Q: What does ML-r²SCAN give for a (110)-oriented Al3Cd6As3Pb2S10 surface (#31)?
A: The adsorption energy E_ads of O at the r2SCAN level is 0.62 eV.

Q: What does ML-RPBE give for a (111)-oriented Ac2HgMg surface (#225)?
A: The DFT-RPBE adsorption energy E_ads of H is -0.49 eV.